These calculated values have been blurred a little, so none is exact

approximate HSE06 predicts that Al on Zr's site next to Ga on Zr's site in monoclinic ZrO2 (P21/c) (remark: the host may rearrange around Al_Zr–Ga_Zr(+2); the host may rearrange around Al_Zr–Ga_Zr(+1)) has a +2/+1 transition level relative to the CBM (downward) of 5.19 eV.

approximate HSE06 predicts that a complex of magnesium on the aluminum site and substitutional zirconium on the aluminum sublattice in α-Al2O3 has a binding energy (attraction positive) for Mg_Al(-1) + Zr_Al(0) → Mg_Al–Zr_Al(-1) of 0.14 eV.

approximate HSE06 predicts that a Sn_Hf substitution beside La at a Hf site in monoclinic HfO2 has a binding energy (positive if they attract) (La_Hf(-1) + Sn_Hf(0) → La_Hf–Sn_Hf(-1)) of 0.32 eV.